Rough figures, taken from calculations and perturbed at random

Task: estimate the approximate HSE06 result for the Li_Be-Li_Be pair in wurtzite BeO [P63mc].
Answer: energy released by the reaction Li_Be(0) + Li_Be(+1) → Li_Be–Li_Be(+1) 0.26 eV